crystal; space group; method; result
Cs₂CuScCl₆; Fm3̄m, cubic; ML-r²SCAN+rVV10 shifted to the HSE06 gap; direct absorption at 589 nm 0 per μm
InGaAs (In content 75%)/In₀.₇₅Al₀.₂₅As₀.₄₃₇₅P₀.₅₆₂₅ heterostructure grown on InP(001); -; ML-HSE06 + SOC; estimated second layer's gap 1.4 eV